At the ML-r2SCAN with HSE06's shift level, amorphous Ag36Ge19Se24Ga21 (remark: a learned potential made the glass; this method failed a lab check) shows a predicted Tauc-plot optical bandgap of 0.7 eV.
According to ML-r2SCAN with HSE06's shift, amorphous Te67Sr33 oxynitride with 18% N (remark: a learned potential made the glass; this method failed a lab check) has a predicted Tauc-plot optical bandgap of 3.4 eV.
At the ML-r2SCAN with HSE06's shift level, a-Ge11Si7Te10Se72 (at.%) (remark: a learned potential made the glass; this method failed a lab check) shows a predicted Tauc-plot optical bandgap of 1.4 eV.
At the ML-r2SCAN with HSE06's shift level, a-TiO2–La2O3–SnO2 (54.3 mol% TiO2, 15.6 mol% La2O3, 30.1 mol% SnO2) (remark: a learned potential made the glass; this method failed a lab check) shows a predicted Tauc-plot optical bandgap of 4.2 eV.
At the ML-r2SCAN with HSE06's shift level, amorphous Y89Bi11 oxide (remark: a learned potential made the glass; this method failed a lab check) shows a predicted Tauc-plot optical bandgap of 4.0 eV.
According to ML-r2SCAN with HSE06's shift, amorphous N42Al38Si20 oxide (remark: a learned potential made the glass; this method failed a lab check) has a predicted Tauc-plot optical bandgap of 4.8 eV.
According to ML-r2SCAN with HSE06's shift, amorphous Te46La41Ga13 oxide (remark: a learned potential made the glass; this method failed a lab check) has a predicted Tauc-plot optical bandgap of 3.8 eV.
At the ML-r2SCAN with HSE06's shift level, a-Bi2O3–TeO2–Nb2O5 (37.8 mol% Bi2O3, 42.5 mol% TeO2, 19.7 mol% Nb2O5) (remark: a learned potential made the glass; this method failed a lab check) shows a predicted Tauc-plot optical bandgap of 3.6 eV.
At the ML-r2SCAN with HSE06's shift level, a-Si5Sb65Te23Se7 (at.%) (remark: a learned potential made the glass; this method failed a lab check) shows a predicted Tauc-plot optical bandgap of 0.3 eV.
At the ML-r2SCAN with HSE06's shift level, a-Ge45Te50Se5 (at.%) (remark: a learned potential made the glass; this method failed a lab check) shows a predicted Tauc-plot optical bandgap of 0.4 eV.
At the ML-r2SCAN with HSE06's shift level, a-WO3–SiO2–Lu2O3–Ta2O5 (57.1 mol% WO3, 33 mol% SiO2, 6 mol% Lu2O3, 3.8 mol% Ta2O5) (remark: a learned potential made the glass; this method failed a lab check) shows a predicted Tauc-plot optical bandgap of 4.3 eV.
According to ML-r2SCAN with HSE06's shift, a-SiO2–Al2O3–B2O3 (62.1 mol% SiO2, 24.1 mol% Al2O3, 13.8 mol% B2O3) (remark: a learned potential made the glass; this method failed a lab check) has a predicted Tauc-plot optical bandgap of 6.8 eV.
According to ML-r2SCAN with HSE06's shift, a-Al0.69Hf0.31O0.66N0.66 (remark: a learned potential made the glass; this method failed a lab check) has a predicted Tauc-plot optical bandgap of 3.9 eV.
At the ML-r2SCAN with HSE06's shift level, a-Ge8Te55S37 (at.%) (remark: a learned potential made the glass; this method failed a lab check) shows a predicted Tauc-plot optical bandgap of 0.7 eV.
According to ML-r2SCAN with HSE06's shift, a-Si0.56Al0.24B0.2O1.25N0.35 (remark: a learned potential made the glass; this method failed a lab check) has a predicted Tauc-plot optical bandgap of 5.8 eV.
At the ML-r2SCAN with HSE06's shift level, a-La2O3–Ta2O5–SiO2 (45.7 mol% La2O3, 26.7 mol% Ta2O5, 27.6 mol% SiO2) (remark: a learned potential made the glass; this method failed a lab check) shows a predicted Tauc-plot optical bandgap of 5.2 eV.